Calculated results with some random noise added

Within approximate HSE06, Ga_{As}–Sn_{Ga} in ZB AsGa (remark: Ga_As–Sn_Ga(0) can rearrange into a lower defect; Ga_As–Sn_Ga(-1) can rearrange into a lower defect) is found to have a transition level above valence band (0/-1) of 0.07 eV.

La on Zr's site next to Y on Zr's site in HfZrO4 (Pc) (an ordered alloy) was studied in approximate HSE06, where its binding energy (positive if they attract) (Fermi level at mid-gap) equals -0.07 eV.

Within approximate HSE06, Cl interstitial migration in β-Ga2O3 (1- charge state) is found to have a migration barrier (along [0 1 0]) of 0.66 eV.

Zn interstitial migration in ordered zinc-blende In0.5Ga0.5As (2+ charge state) was studied in approximate r2SCAN, where its migration barrier (within the (0 0 1) plane) equals 0.81 eV.

Within approximate r2SCAN, vacancy-mediated As diffusion on the Si sublattice in diamond-cubic Si (1- charge state, unpaired electrons: 2) (remark: If the spin changes on the way, to 0 unpaired electrons, the barrier in r2SCAN could be as low as 1.15 eV; If the spin changes on the way, to 0 unpaired electrons, the barrier in HSE06 could be as low as 1.19 eV) is found to have a migration barrier (in all three dimensions) of 1.1 eV.

Within approximate HSE06, In_{Ga}–Be_{i} in hexagonal GaN is found to have a binding energy (positive if they attract) (between neutral defects) of 0.53 eV.

Within approximate HSE06, N_{O}–Va_{O} in tetragonal O4SiZr (I41/amd) is found to have a binding energy (positive if they attract) (N_O(0) + v_O(+2) → N_O–v_O(+2)) of 0.23 eV.

Sc_{Si}–F_{i} in 4H-CSi was studied in approximate HSE06, where its binding energy (positive if they attract) (Sc_Si(-1) + F_i(+1) → Sc_Si–F_i(0)) equals 1.38 eV.

Within approximate r2SCAN, Ag interstitial migration in bulk 2H-Se2W (1+ charge state) is found to have a migration barrier (within the (0 0 1) plane) of 0.59 eV.

Within approximate HSE06, the point defect Ti_{Hf} in ferroelectric orthorhombic HfO2 is found to have a transition level above valence band (-1/-2) of 5.29 eV.

Within approximate HSE06, P_{Si}–O_{i} in quartz (O2Si) (P3221) is found to have a transition level below conduction band (+1/0) of 5.1 eV.

Within approximate HSE06, the point defect Si_{B} in h-BN (P63/mmc) is found to have a transition level above valence band (+1/0) of 3.72 eV.